Machine-learning estimates for real and hypothetical materials

ML-r²SCAN gives the neutral point defect Vac_N in scandium titanium nitride (ScTi5N4) in #12 a change in total supercell magnetisation on introducing a vacancy of 0.002 Bohr magnetons.

ML-r²SCAN gives a neutral Sn vacancy in BaPt2Sn2 in I4/mmm a change in total supercell magnetisation on introducing a vacancy of 0.002 Bohr magnetons.

ML-r²SCAN+rVV10 gives the neutral point defect Vac_Ag in silver zinc aluminum telluride (AgZn6AlTe8) in #160 a change in total supercell magnetisation on introducing a vacancy of 0.001 Bohr magnetons.

ML-r²SCAN gives the neutral point defect Vac_O in palladium scandium oxide (Pd2Sc2O7) in #227 a change in total supercell magnetisation on introducing a vacancy of -0.002 Bohr magnetons.

ML-r²SCAN+rVV10 gives the neutral point defect Vac_O in Mg5TeO4 in #42 a change in total supercell magnetisation on introducing a vacancy of 0.002 Bohr magnetons.

ML-r²SCAN gives the neutral point defect Vac_N in calcium tungsten nitride (Ca2W2N5) in #12 a change in total supercell magnetisation on introducing a vacancy of 0.115 Bohr magnetons.

ML-r²SCAN+rVV10 predicts that the neutral point defect Vac_Te in bismuth scandium telluride (BiSc3Te2) in #71 has a change in total supercell magnetisation on introducing a vacancy of 0.003 Bohr magnetons.

ML-r²SCAN+rVV10 predicts that the neutral point defect Vac_Al in rubidium aluminum hydride (RbAlH2) in #63 has a change in total supercell magnetisation on introducing a vacancy of 0.072 Bohr magnetons.

ML-r²SCAN+U gives the neutral point defect Vac_O in SrCa3Si4O12 in #19 a change in total supercell magnetisation on introducing a vacancy of 0.001 Bohr magnetons.

ML-r²SCAN predicts that the neutral point defect Vac_Al in intermetallic CaAu6Al4 in #187 has a change in total supercell magnetisation on introducing a vacancy of -0.001 Bohr magnetons.

ML-r²SCAN predicts that the neutral point defect Vac_Te in AgGaTeSe in #9 has a change in total supercell magnetisation on introducing a vacancy of -0.003 Bohr magnetons.

ML-r²SCAN+rVV10 gives the neutral point defect Vac_S in RbLa5AlCr4S12 in #166 a change in total supercell magnetisation on introducing a vacancy of 0.085 Bohr magnetons.

ML-r²SCAN gives a neutral Fe vacancy in La2SRuFe6 in P21/c a change in total supercell magnetisation on introducing a vacancy of -1.546 Bohr magnetons.

ML-r²SCAN+U predicts that the neutral point defect Vac_Ta in titanium tantalum oxide (Ti5Ta2O12) in #12 has a change in total supercell magnetisation on introducing a vacancy of 0.284 Bohr magnetons.

ML-r²SCAN predicts that the neutral point defect Vac_Cu in AuCuCdSrSe4 in #82 has a change in total supercell magnetisation on introducing a vacancy of 0.000 Bohr magnetons.

ML-r²SCAN gives a neutral N vacancy in HfY3N4 in Pm-3m a change in total supercell magnetisation on introducing a vacancy of -0.001 Bohr magnetons.

ML-r²SCAN gives the neutral point defect Vac_Gd in intermetallic Sc8ZrGd6 in #148 a change in total supercell magnetisation on introducing a vacancy of 2.613 Bohr magnetons.

ML-r²SCAN predicts that the neutral point defect Vac_O in HfGe2O6 in #15 has a change in total supercell magnetisation on introducing a vacancy of -0.005 Bohr magnetons.

ML-r²SCAN gives a neutral Ni vacancy in TaNi2Pd in P4/nmm a change in total supercell magnetisation on introducing a vacancy of 0.002 Bohr magnetons.

ML-r²SCAN gives the neutral point defect Va_O in KTlTi2V2O10 in #33 a change in total supercell magnetisation on introducing a vacancy of 0.678 Bohr magnetons.

ML-r²SCAN+U gives the neutral point defect Vac_O in Rb8Cr3TeO16 in #6 a change in total supercell magnetisation on introducing a vacancy of -0.006 Bohr magnetons.

ML-r²SCAN predicts that the neutral point defect Vac_S in sodium zirconium sulfide (Na4Zr3S8) in #213 has a change in total supercell magnetisation on introducing a vacancy of 0.006 Bohr magnetons.

ML-r²SCAN+rVV10 predicts that the neutral point defect Vac_Se in yttrium lanthanum selenide (YLa3Se6) in #146 has a change in total supercell magnetisation on introducing a vacancy of 0.007 Bohr magnetons.

ML-r²SCAN predicts that the neutral point defect Vac_Ag in Ag2SiP2 in #122 has a change in total supercell magnetisation on introducing a vacancy of -0.002 Bohr magnetons.

ML-r²SCAN gives the neutral point defect Vac_Ga in Sc3Ga18Ni2Ag5Ge12 in #162 a change in total supercell magnetisation on introducing a vacancy of 0.000 Bohr magnetons.

ML-r²SCAN+rVV10 gives the neutral point defect Va_Se in V2MoTe5Se in #8 a change in total supercell magnetisation on introducing a vacancy of 0.009 Bohr magnetons.

ML-r²SCAN gives a neutral Ag vacancy in Ag3AsS4 in P-43n a change in total supercell magnetisation on introducing a vacancy of -0.004 Bohr magnetons.

ML-r²SCAN+U gives a neutral O vacancy in Fe2WO6 in P2/c a change in total supercell magnetisation on introducing a vacancy of 0.015 Bohr magnetons.

ML-r²SCAN gives a neutral Sr vacancy in Sr2Se2Sb in C2/c a change in total supercell magnetisation on introducing a vacancy of 0.001 Bohr magnetons.

ML-r²SCAN gives the neutral point defect Vac_Zn in intermetallic La3Al4Zn4 in #59 a change in total supercell magnetisation on introducing a vacancy of 0.000 Bohr magnetons.

ML-r²SCAN gives the neutral point defect Vac_O in rubidium indium oxide (RbInO2) in #166 a change in total supercell magnetisation on introducing a vacancy of 0.002 Bohr magnetons.

ML-r²SCAN gives a neutral Bi vacancy in Ho2AgBi in Fm-3m (remark: 4f moments left out) a change in total supercell magnetisation on introducing a vacancy of -0.005 Bohr magnetons.